A fitted model's guesses for possibly hypothetical materials (not first-principles results):

At the ML-r2SCAN with hybrid band edges level, the indium arsenide–Zr<sub>0.8</sub>Mg<sub>0.2</sub>O<sub>1.8</sub> interface (remark: a learned potential made the glass; this method failed a lab check) shows a conduction band offset (insulator relative to the semiconductor) of 3.04 eV.
According to ML-r2SCAN with hybrid band edges, amorphous Hf0.9Ca0.1O1.9 on 4H-SiC (remark: a learned potential made the glass; this method failed a lab check) has a conduction band offset (insulator relative to the semiconductor) of 0.85 eV.
According to ML-r2SCAN with hybrid band edges, the gallium nitride–Y<sub>0.8</sub>In<sub>0.2</sub>O<sub>1.5</sub> interface (remark: a learned potential made the glass; this method failed a lab check) has a conduction band offset (insulator relative to the semiconductor) of 0.35 eV.
According to ML-r2SCAN with hybrid band edges, amorphous Sc0.6Tb0.4O1.5 on 4H-SiC (remark: a learned potential made the glass; this method failed a lab check; 4f levels left out) has a conduction band offset (insulator relative to the semiconductor) of 0.31 eV.
According to ML-r2SCAN with hybrid band edges, the silicon–Sc<sub>0.6</sub>Nd<sub>0.4</sub>O<sub>1.5</sub> interface (remark: a learned potential made the glass; this method failed a lab check; 4f levels left out) has a conduction band offset (insulator relative to the semiconductor) of 1.73 eV.
At the ML-r2SCAN with hybrid band edges level, the 4H-SiC–magnesium hafnate interface (remark: a learned potential made the glass; this method failed a lab check) shows a conduction band offset (insulator relative to the semiconductor) of 0.69 eV.
According to ML-r2SCAN with hybrid band edges, amorphous Al0.7Sc0.3O1.5 on InGaAs2 (remark: a learned potential made the glass; this method failed a lab check) has a conduction band offset (insulator relative to the semiconductor) of 3.13 eV.
At the ML-r2SCAN with hybrid band edges level, the gallium nitride–Ga<sub>0.6</sub>Si<sub>0.4</sub>O<sub>1.7</sub> interface (remark: a learned potential made the glass; this method failed a lab check) shows a conduction band offset (insulator relative to the semiconductor) of 1.66 eV.
According to ML-r2SCAN with hybrid band edges, the gallium nitride–Al<sub>0.7</sub>Mg<sub>0.3</sub>O<sub>1.35</sub> interface (remark: a learned potential made the glass; this method failed a lab check) has a conduction band offset (insulator relative to the semiconductor) of 2.18 eV.
According to ML-r2SCAN with hybrid band edges, the silicon–Ge<sub>0.9</sub>B<sub>0.1</sub>O<sub>1.95</sub> interface (remark: a learned potential made the glass; this method failed a lab check) has a conduction band offset (insulator relative to the semiconductor) of 0.88 eV.
According to ML-r2SCAN with hybrid band edges, amorphous Y0.9Zr0.1O1.55 on 4H-SiC (remark: a learned potential made the glass; this method failed a lab check) has a conduction band offset (insulator relative to the semiconductor) of -0.04 eV.
At the ML-r2SCAN with hybrid band edges level, the gallium nitride–Si<sub>0.7</sub>Er<sub>0.3</sub>O<sub>1.85</sub> interface (remark: a learned potential made the glass; this method failed a lab check; 4f levels left out) shows a conduction band offset (insulator relative to the semiconductor) of 3.30 eV.
At the ML-r2SCAN with hybrid band edges level, the 4H-SiC–Ba<sub>0.6</sub>Zr<sub>0.4</sub>O<sub>1.4</sub> interface (remark: a learned potential made the glass; this method failed a lab check) shows a conduction band offset (insulator relative to the semiconductor) of 0.10 eV.
At the ML-r2SCAN with hybrid band edges level, the 4H-SiC–Ge<sub>0.9</sub>Lu<sub>0.1</sub>O<sub>1.42</sub>N<sub>0.35</sub> interface (remark: a learned potential made the glass; this method failed a lab check) shows a conduction band offset (insulator relative to the semiconductor) of -0.24 eV.
According to ML-r2SCAN with hybrid band edges, after melting in r2SCAN, the InGaAs<sub>2</sub>–Al<sub>0.5</sub>Y<sub>0.5</sub>O<sub>1.09</sub>N<sub>0.27</sub> interface (remark: this method failed a lab check) has a conduction band offset (insulator relative to the semiconductor) of 2.56 eV.
At the ML-r2SCAN with hybrid band edges level, the silicon–Si<sub>0.7</sub>Mg<sub>0.3</sub>O<sub>1.7</sub> interface (remark: a learned potential made the glass; this method failed a lab check) shows a conduction band offset (insulator relative to the semiconductor) of 2.50 eV.
At the ML-r2SCAN with hybrid band edges level, the 4H-SiC–Ge<sub>0.8</sub>Nd<sub>0.2</sub>O<sub>1.9</sub> interface (remark: a learned potential made the glass; this method failed a lab check; 4f levels left out) shows a conduction band offset (insulator relative to the semiconductor) of 0.12 eV.
According to ML-r2SCAN with hybrid band edges, the gallium arsenide–Sc<sub>0.9</sub>Y<sub>0.1</sub>O<sub>1.5</sub> interface (remark: a learned potential made the glass; this method failed a lab check) has a conduction band offset (insulator relative to the semiconductor) of 1.96 eV.
At the ML-r2SCAN with hybrid band edges level, the InAlAs<sub>2</sub>–AlBN<sub>2</sub> interface (remark: a learned potential made the glass; this method failed a lab check) shows a conduction band offset (insulator relative to the semiconductor) of 1.70 eV.
At the ML-r2SCAN with hybrid band edges level, amorphous In0.9Hf0.1O1.33N0.15 on InAs (remark: a learned potential made the glass; this method failed a lab check) shows a conduction band offset (insulator relative to the semiconductor) of 0.36 eV.
According to ML-r2SCAN with hybrid band edges, the indium arsenide–Zr<sub>2</sub>Nb<sub>2</sub>O<sub>9</sub> interface (remark: a learned potential made the glass; this method failed a lab check) has a conduction band offset (insulator relative to the semiconductor) of 2.30 eV.
According to ML-r2SCAN with hybrid band edges, amorphous Y0.6Al0.4O1.5 on InGaAs2 (remark: a learned potential made the glass; this method failed a lab check) has a conduction band offset (insulator relative to the semiconductor) of 2.86 eV.
At the ML-r2SCAN with hybrid band edges level, the silicon–La<sub>0.8</sub>Y<sub>0.2</sub>O<sub>1.5</sub> interface (remark: a learned potential made the glass; this method failed a lab check) shows a conduction band offset (insulator relative to the semiconductor) of 1.76 eV.
According to ML-r2SCAN with hybrid band edges, the gallium nitride–Tm<sub>0.7</sub>Ti<sub>0.3</sub>O<sub>1.65</sub> interface (remark: a learned potential made the glass; this method failed a lab check; 4f levels left out) has a conduction band offset (insulator relative to the semiconductor) of 1.30 eV.
According to ML-r2SCAN with hybrid band edges, a film of a-BeCeO3 on 1L tungsten diselenide (remark: a learned potential made the glass; this method failed a lab check) has a conduction band offset (insulator relative to the semiconductor) of 0.80 eV.
At the ML-r2SCAN with hybrid band edges level, amorphous Tm0.8Al0.2O1.5 on GaN (remark: a learned potential made the glass; this method failed a lab check; 4f levels left out) shows a conduction band offset (insulator relative to the semiconductor) of 1.61 eV.
According to ML-r2SCAN with hybrid band edges, the gallium nitride–SiMgO<sub>3</sub> interface (remark: a learned potential made the glass; this method failed a lab check) has a conduction band offset (insulator relative to the semiconductor) of 3.01 eV.
At the ML-r2SCAN with hybrid band edges level, amorphous La0.8Si0.2O1.6 on monolayer WSe2 (remark: a learned potential made the glass; this method failed a lab check) shows a conduction band offset (insulator relative to the semiconductor) of 3.06 eV.
According to ML-r2SCAN with hybrid band edges, the 4H-SiC–DyLaO<sub>3</sub> interface (remark: a learned potential made the glass; this method failed a lab check; 4f levels left out) has a conduction band offset (insulator relative to the semiconductor) of -0.07 eV.
According to ML-r2SCAN with hybrid band edges, amorphous Ti0.9Mg0.1O1.9 on GaP (remark: a learned potential made the glass; this method failed a lab check) has a conduction band offset (insulator relative to the semiconductor) of 0.14 eV.
According to ML-r2SCAN with hybrid band edges, the molybdenum ditelluride monolayer–Ti<sub>2</sub>Y<sub>2</sub>O<sub>7</sub> interface (remark: a learned potential made the glass; this method failed a lab check) has a conduction band offset (insulator relative to the semiconductor) of 1.47 eV.
According to ML-r2SCAN with hybrid band edges, amorphous Ca0.6Sr0.4O1 on 4H-SiC (remark: a learned potential made the glass; this method failed a lab check) has a conduction band offset (insulator relative to the semiconductor) of -0.67 eV.